compound	symmetry	method	lattice vibrational free energy at 200 K [meV per atom]
K2Sb2(C2O4)I6	C2/c, No. 15	ML-r²SCAN	16.9
huntite-type dysprosium aluminium borate	-	ML-r²SCAN	104.1
BeGeSbN	Cc, No. 9	ML-r²SCAN	52.4
SrMn2(P2O7)2	P-1	ML-r²SCAN+U	84.0